Estimated by a model fitted to DFT

{"formula": "polar orthorhombic HfO2", "case": "Mn interstitial beside N in place of one O atom", "xc": "ML-predicted HSE06", "complex binding energy, N_O(-1) + Mn_i(+1) → N_O–Mn_i(0) [eV]": 0.81}